Calculated results with some random noise added

compound & space group & case & theory & remark & result \\
\hline
θ-alumina & C2/m & interstitial Si diffusion, q=0 & approximate HSE06 hybrid DFT & - & migration barrier (along [0 1 0]) 0.46 eV \\
quartz (silica) & P3$_{2}$21 & Li–Sn defect pair (Li$_{i}$–Sn$_{Si}$) & approximate HSE06 hybrid DFT & the host may rearrange around Sn_Si–Li_i(-1) & transition level above valence band (0/-1) 4.96 eV \\
wurtzite aluminum nitride & - & vacancy–B defect pair (VAl–BAl) & approximate HSE06 hybrid DFT & B_Al–v_Al can rearrange into a lower defect & transition level above valence band (-2/-3) 2.92 eV \\
4H-silicon carbide & P6$_{3}$mc & Cl–B defect pair (ClC–BC) & approximate HSE06 hybrid DFT & - & transition level above valence band (+2/+1) 1.98 eV \\
monoclinic hafnium oxide & P2$_{1}$/c & Si–La defect pair (SiHf–LaHf) & approximate HSE06 hybrid DFT & - & binding energy (positive if they attract) (Fermi level at mid-gap) 1.02 eV \\
cubic yttrium oxide & - & H–Zr defect pair (H$_{i}$–Zr$_{Y}$) & approximate HSE06 hybrid DFT & - & transition level above valence band (-1/-2) 5.45 eV \\
diamond cubic Si & Fd-3m & Au on Si's site next to Se on Si's site & approximate HSE06 hybrid DFT & - & transition level above valence band (0/-1) 1.24 eV \\
wurtzite gallium nitride & P6$_{3}$mc & Sc–Cd defect pair (ScGa–CdGa) & approximate HSE06 hybrid DFT & - & binding energy (positive if they attract) (Cd_Ga(0) + Sc_Ga(0) → Cd_Ga–Sc_Ga(0)) 0.42 eV \\
rock-salt magnesium oxide & - & Na–B defect pair (NaMg–BMg) & approximate HSE06 hybrid DFT & - & transition level above valence band (0/-1) 6.5 eV \\
bixbyite indium oxide & - & C–C defect pair (CO–CO) & approximate HSE06 hybrid DFT & a level of C_O–C_O may be missing & binding energy (positive if they attract) (between neutral defects) 5.76 eV \\
m-zirconia & - & F–Al defect pair (FO–AlZr) & approximate HSE06 hybrid DFT & - & binding energy (positive if they attract) (Fermi level at mid-gap) 0.78 eV \\
monoclinic IGZO & P2/m & N–F defect pair (NO–FO), ordered mixed crystal & approximate HSE06 hybrid DFT & - & transition level above valence band (+1/0) 0.76 eV \\
monoclinic HZO & Pc & vacancy–N defect pair (VO–NO), ordered mixed crystal & approximate HSE06 hybrid DFT & a level of N_O–v_O may be missing & binding energy (positive if they attract) (N_O(-1) + v_O(0) → N_O–v_O(-1)) 0.03 eV \\
zinc-blende SiGe & F-43m & P–P defect pair (PGe–PGe), ordered mixed crystal & approximate HSE06 hybrid DFT & P_Ge–P_Ge can rearrange into a lower defect & binding energy (positive if they attract) (P_Ge(+1) + P_Ge(+1) → P_Ge–P_Ge(+2)) -0.3 eV \\
zinc-blende gallium arsenide & - & Sn–Mg defect pair (SnGa–MgGa) & approximate HSE06 hybrid DFT & - & binding energy (positive if they attract) (Fermi level at the valence band's top) 0.5 eV \\